Estimates, from a fitted model

Each compound, then its ML-estimated highest phonon frequency [cm⁻¹]
SrNb2P2O11 | 1223
LaGd3S6 (lanthanum gadolinium sulfide) | 332
orthorhombic CaIr0.7Rh0.3O3 (calcium iridium rhodium oxide) (space group Cmcm) | 694
NiH7C3NO6 | 3273
CuCs2F (copper cesium fluoride) | 204
NaFeSe2 (sodium iron selenide) | 274
K2PdAg2 | 187
La2MgPdO6 (lanthanum magnesium palladium oxide) | 669
LuTlTe2 (lutetium thallium telluride) | 136